Surrogate-model predictions

## hexagonal Pm(0001) grown on InSe(0001) [P-6m2]
estimated r²SCAN+rVV10 results
remark: this method failed a lab check: work of separation
work of separation: 1.88 J/m²